Learned estimates of DFT results:

When Hf₅Mg₂O₁₂ [P1] (temperature: 300) is calculated with ML-r2SCAN, the isotopically pure average lattice thermal conductivity at 300 K (r2SCAN, BTE) is 5.2 W/(m·K).

When AuNd₃S₆ [P1̄] (at 300 K) is calculated with ML-r2SCAN, the κ_lat without phonon-isotope scattering is 3.01 W/(m·K).